Estimates, from a fitted model

Columns: ML-estimated band gap [eV]; ML-estimated shear modulus [GPa]; ML-estimated bulk modulus [gigapascals]; ML-estimated Debye temperature Θ_D [K]; ML-estimated formation enthalpy [eV per atom]
PrNiBi0.96As0.04: 0.08, 40, 79, 239, -0.79
BaSi4(PO4)6: 8.09, 59, 73, 608, -2.82
NiBr1.8I0.2: 2.55, 12, 20, 162, -0.66
Cd2HgSe3 [Pnma]: 0.92, 16, 51, 166, -0.55
HfS1.83Se0.17 [P-3m1]: 1.72, 27, 40, 230, -1.75
As0.97P0.03: 0.69, 25, 35, 250, 0.00
Hf0.3Zr0.7Se2: 1.01, 23, 35, 209, -1.48
W0.75S0.25O3: 3.32, 36, 49, 312, -1.94